Surrogate-model predictions

Calculations on ThIr₅ (101̄0) on a CuRhO₂ (112̄0) substrate with surrogate r²SCAN+rVV10 (remark: this method failed a lab check: work of separation) yield a work per unit area to separate the interface into two free surfaces of 3.55 J/m².
Calculations on InTe (110) on a Ta₂B (101) substrate with surrogate r²SCAN+rVV10 yield a work per unit area to separate the interface into two free surfaces of 2.31 J/m².
With surrogate r²SCAN+rVV10, we obtain for NbIr (110) on a Hf₅Ge₃ (101̄0) substrate a work per unit area to separate the interface into two free surfaces of 4.87 J/m².
Calculations on TiH₂ (101) on a tetragonal HfO₂ (101) substrate with surrogate r²SCAN+rVV10 (remark: this method failed a lab check: work of separation) yield a work per unit area to separate the interface into two free surfaces of 1.06 J/m².
Calculations on WN (0001) on a SiSe₂ (110) substrate with surrogate r²SCAN+rVV10 (remark: this method failed a lab check: work of separation) yield a work per unit area to separate the interface into two free surfaces of 1.03 J/m².
With surrogate r²SCAN+rVV10, we obtain for Cu₂SnTe₃ (010) on a Ni₃Si (111) substrate a work per unit area to separate the interface into two free surfaces of 1.67 J/m².
With surrogate r²SCAN+rVV10, we obtain for Ti₂GaN (0001) on a Ta₃AlC₂ (0001) substrate a work per unit area to separate the interface into two free surfaces of 5.77 J/m².
With surrogate r²SCAN+rVV10, we obtain for NdMg₂ (100) on a cubic PbTiO₃ (100) substrate (remark: this method failed a lab check: work of separation) a work per unit area to separate the interface into two free surfaces of 2.3 J/m².
With surrogate r²SCAN+rVV10, we obtain for Ta(110) on MoB2(10−14) (rhombohedral MoB2 structure) (remark: this method has passed no lab check, and failed one on pairs that react) a reversible work per unit area to separate the interface into two free surfaces of 5.45 J/m².
With surrogate r²SCAN+rVV10, we obtain for HgIn (101̄4) on a BaF₂ (110) substrate (remark: this method failed a lab check: work of separation) a work per unit area to separate the interface into two free surfaces of 0.46 J/m².
With surrogate r²SCAN+rVV10, we obtain for MgSc₂S₄ (110) on a GaO₂H (100) substrate a work per unit area to separate the interface into two free surfaces of 0.69 J/m².
Calculations on HgCdO₂ (111̄) on a Ba₂ZnBi₂ (110) substrate with surrogate r²SCAN+rVV10 yield a work per unit area to separate the interface into two free surfaces of 1.03 J/m².
With surrogate r²SCAN+rVV10, we obtain for Ni₃P (100) on a rhombohedral GeTe (112̄0) substrate (remark: this method failed a lab check: work of separation) a work per unit area to separate the interface into two free surfaces of 1.92 J/m².
Calculations on Im-3m Nb(111) on P-3m1 MgBe2N2(0001) with surrogate r²SCAN+rVV10 (remark: this method failed a lab check: work of separation) yield a work per unit area to separate the interface into two free surfaces of 1.89 J/m².
With surrogate r²SCAN+rVV10, we obtain for TiSe (101̄0) on a tetragonal MoO₂ (100) substrate a work per unit area to separate the interface into two free surfaces of 0.88 J/m².
With surrogate r²SCAN+rVV10, we obtain for Tm (101̄1) on a Cr₃Si (100) substrate a work per unit area to separate the interface into two free surfaces of 3.55 J/m².